None of the values below was calculated or measured; each is a machine-learned estimate of what the named method would yield. Some random noise has been added.

Question: For the Cu₃Au(111)-on-titanium dioxide (110) (rutile type) interface carrying 0.56 ML of Zr (remark: this method failed a lab check: a work of adhesion's change between two substrates), what is the relaxed interfacial work of separation in ML-estimated r²SCAN+rVV10? Answer: 3.31 J m-2.
Modelling a substitutional Sb atom at the BeAu (relaxed from COD 1510595)/silicon(100) interface (remark: an idealized interface) with ML-estimated r²SCAN, one finds that the segregation energy (minimum dopant energy over interface sites minus its energy within the semiconductor) is -1.16 eV.
This section concerns a Ni–Ta defect pair (Ni_Mo–Taᵢ) in 2H-molybdenum disulphide, whose E_bind for neutral defects (> 0 is attractive) in ML-estimated HSE06 is 4.83 eV.
The entry for an interface holding 2/3 ML of O between palladium(111) and rutile-type ruthenium dioxide (110) (remark: this method has passed no lab check, and failed one on pairs that react) records the ML-estimated r²SCAN+rVV10 relaxed separation work (lower of the values for leaving the impurity on the film or on the substrate) as about 1.4 J m-2.
Result for one Ti atom in an interstitial position held at the BiV cluster in diamond cubic Si (Fd-3m) (remark: all defects neutral), ML-estimated HSE06 level, stepwise interstitial binding energy: 2.44 eV.
Q: What is the ML-estimated HSE06 cumulative binding energy for the In2B2V complex in silicon-I (remark: all defects neutral)? A: 4.38 eV.
The value we adopt for the ML-estimated HSE06 binding energy (positive if they attract) (between neutral defects) of Be on Ge's site next to interstitial F in zinc-blende SiGe (F-43m, an ordered alloy) is about 2.2 eV.
